Estimates for ideal, clean interfaces

- Sr (111) deposited on K-terminated KMgF<sub>3</sub> (001) (cubic perovskite type): estimated r2SCAN+rVV10 (remark: this method failed a lab check: a work of adhesion's change between two substrates) separation work 0.3 J/m2
- Im-3m Cs(110) on Fm-3m HoTe(100): estimated r2SCAN+rVV10 ideal work of separation (W<sub>sep</sub>) 0.4 J/m2